ZrO2 with a crystalline V3ScN4 metal gate, with 7 O/nm² at the interface was studied in ML-DFT (r2SCAN) (remark: a learned potential made the glass; this method failed a lab check), where its effective work function equals 4.54 eV.
Within ML-DFT (r2SCAN), Ni3Be on amorphous HfO2 with 7 O/nm² between them (remark: a learned potential made the glass; this method failed a lab check) is found to have an effective work function of 5.19 eV.